At the ML-HSE06+SOC level, the junction between Si1−xGex (x = 0.4375) and Si1−xGex (x = 0.71875), (110) orientation, at the in-plane lattice constant of Si0.53125Ge0.46875 (remark: this method failed a lab check) shows a barrier height for holes going from Si0.5625Ge0.4375 to Si0.28125Ge0.71875 of -0.3 eV.
At the ML-HSE06+SOC level, the junction between In0.5Al0.125Ga0.375As0.125Sb0.875 and In0.875Al0.125As0.125Sb0.875, (001) orientation, at the in-plane lattice constant of In0.5Al0.125Ga0.375As0.125Sb0.875 (remark: this method failed a lab check) shows a barrier height for holes going from In0.5Al0.125Ga0.375As0.125Sb0.875 to In0.875Al0.125As0.125Sb0.875 of -0.1 eV.
At the ML-HSE06+SOC level, the junction between In0.125Al0.1875Ga0.6875P and In0.3125Al0.5625Ga0.125P, (110) orientation, at the in-plane lattice constant of GaP (remark: this method failed a lab check) shows a barrier height for holes going from In0.125Al0.1875Ga0.6875P to In0.3125Al0.5625Ga0.125P of 0.1 eV.
According to ML-HSE06+SOC, the junction between CdTe and Cd0.25Mg0.75Se0.25Te0.75, (110) orientation, at the in-plane lattice constant of MgTe (remark: this method failed a lab check) has a barrier height for holes going from CdTe to Cd0.25Mg0.75Se0.25Te0.75 of 0.6 eV.
At the ML-HSE06+SOC level, the junction between InxGa1−xAs (x = 0.4375) and GaAs1−xSbx (x = 0.875), (001) orientation, at the in-plane lattice constant of InAs0.1875P0.8125 (remark: this method failed a lab check) shows a barrier height for holes going from In0.4375Ga0.5625As to GaAs0.125Sb0.875 of -0.6 eV.
According to ML-HSE06+SOC, the junction between Zn0.75Cd0.25Se0.4375Te0.5625 and HgxZn1−xS (x = 0.375), (001) orientation, at the in-plane lattice constant of InAs (remark: this method failed a lab check) has a barrier height for holes going from Zn0.75Cd0.25Se0.4375Te0.5625 to Hg0.375Zn0.625S of 0.4 eV.
According to ML-HSE06+SOC, the junction between InxGa1−xP (x = 0.5) and AlxGa1−xAs (x = 0.1875), (001) orientation, at the in-plane lattice constant of Al0.0625Ga0.9375As (remark: this method failed a lab check) has a barrier height for holes going from In0.5Ga0.5P to Al0.1875Ga0.8125As of -0.4 eV.
At the ML-HSE06+SOC level, the junction between In0.1875Al0.6875Ga0.125As0.375P0.625 and GaAs1−xPx (x = 0.3125), (001) orientation, at the in-plane lattice constant of GaAs (remark: this method failed a lab check) shows a barrier height for holes going from In0.1875Al0.6875Ga0.125As0.375P0.625 to GaAs0.6875P0.3125 of -0.5 eV.
At the ML-HSE06+SOC level, the junction between GaP and InxAl1−xP (x = 0.6875), (001) orientation, at the in-plane lattice constant of InP (remark: this method failed a lab check) shows a barrier height for holes going from GaP to In0.6875Al0.3125P of 0.5 eV.
At the ML-HSE06+SOC level, the junction between ZnTe and Al0.8125Ga0.1875As0.25Sb0.75, (001) orientation, at the in-plane lattice constant of InAs (remark: this method failed a lab check) shows a barrier height for holes going from ZnTe to Al0.8125Ga0.1875As0.25Sb0.75 of -0.3 eV.
At the ML-HSE06+SOC level, In0.6875Al0.3125As0.375P0.625/In0.0625Al0.9375As on GaP0.5Sb0.5(001) (remark: this method failed a lab check) shows a barrier height for holes going from In0.6875Al0.3125As0.375P0.625 to In0.0625Al0.9375As of 0.1 eV.
According to ML-HSE06+SOC, the junction between In0.0625Al0.25Ga0.6875N and MgxZn1−xO (x = 0.3125), (0001) orientation, at the in-plane lattice constant of GaN (remark: this method failed a lab check) has a barrier height for holes going from In0.0625Al0.25Ga0.6875N to Mg0.3125Zn0.6875O of 0.1 eV.
According to ML-HSE06+SOC, the junction between AlxGa1−xAs (x = 0.75) and Ge, (001) orientation, at the in-plane lattice constant of InP (remark: this method failed a lab check) has a barrier height for holes going from Al0.75Ga0.25As to Ge of -1.0 eV.
At the ML-HSE06+SOC level, the junction between AlxGa1−xSb (x = 0.125) and In0.5625Al0.4375As0.1875Sb0.8125, (110) orientation, at the in-plane lattice constant of GaSb (remark: this method failed a lab check) shows a barrier height for holes going from Al0.125Ga0.875Sb to In0.5625Al0.4375As0.1875Sb0.8125 of 0.1 eV.
At the ML-HSE06+SOC level, the junction between GaP1−xSbx (x = 0.375) and GaAs, (001) orientation, at the in-plane lattice constant of In0.5Ga0.5As (remark: this method failed a lab check) shows a barrier height for holes going from GaP0.625Sb0.375 to GaAs of 0.1 eV.
According to ML-HSE06+SOC, the junction between AlAs1−xSbx (x = 0.875) and InAs1−xSbx (x = 0.1875), (001) orientation, at the in-plane lattice constant of GaSb (remark: this method failed a lab check) has a barrier height for holes going from AlAs0.125Sb0.875 to InAs0.8125Sb0.1875 of -0.1 eV.
According to ML-HSE06+SOC, the junction between GaAs1−xSbx (x = 0.6875) and In0.25Al0.75P0.4375Sb0.5625, (001) orientation, at the in-plane lattice constant of GaSb (remark: this method failed a lab check) has a barrier height for holes going from GaAs0.3125Sb0.6875 to In0.25Al0.75P0.4375Sb0.5625 of 0.5 eV.
At the ML-HSE06+SOC level, the junction between InP1−xSbx (x = 0.0625) and ZnS1−xTex (x = 0.5625), (110) orientation, at the in-plane lattice constant of In0.75Al0.25P (remark: this method failed a lab check) shows a barrier height for holes going from InP0.9375Sb0.0625 to ZnS0.4375Te0.5625 of 0.3 eV.
At the ML-HSE06+SOC level, the junction between In0.0625Al0.9375As0.5P0.5 and Si1−xGex (x = 0.28125), (001) orientation, at the in-plane lattice constant of GaAs0.75Sb0.25 (remark: this method failed a lab check) shows a barrier height for holes going from In0.0625Al0.9375As0.5P0.5 to Si0.71875Ge0.28125 of -0.7 eV.
At the ML-HSE06+SOC level, the junction between Al0.0625Ga0.9375As0.625P0.375 and InxGa1−xAs (x = 0.1875), (001) orientation, at the in-plane lattice constant of GaAs (remark: this method failed a lab check) shows a barrier height for holes going from Al0.0625Ga0.9375As0.625P0.375 to In0.1875Ga0.8125As of -0.2 eV.
According to ML-HSE06+SOC, the junction between Hg0.375Cd0.125Mg0.5Te and CdTe, (110) orientation, at the in-plane lattice constant of GaSb (remark: this method failed a lab check) has a barrier height for holes going from Hg0.375Cd0.125Mg0.5Te to CdTe of -0.1 eV.
According to ML-HSE06+SOC, the junction between In0.5Ga0.5As0.9375Sb0.0625 and GaAs, (001) orientation, at the in-plane lattice constant of InP (remark: this method failed a lab check) has a barrier height for holes going from In0.5Ga0.5As0.9375Sb0.0625 to GaAs of -0.1 eV.
According to ML-HSE06+SOC, the junction between AlxGa1−xP (x = 0.75) and GaP, (001) orientation, at the in-plane lattice constant of AlAs0.0625P0.9375 (remark: this method failed a lab check) has a barrier height for holes going from Al0.75Ga0.25P to GaP of -0.5 eV.
At the ML-HSE06+SOC level, the junction between AlxIn1−xN (x = 0.0625) and AlxGa1−xN (x = 0.1875), (0001) orientation, at the in-plane lattice constant of GaN (remark: this method failed a lab check) shows a barrier height for holes going from Al0.0625In0.9375N to Al0.1875Ga0.8125N of 0.9 eV.